* rhombohedral HfZnP(10-17) surface [#166]: ML-r²SCAN+rVV10 surface energy 1.05 J/m^2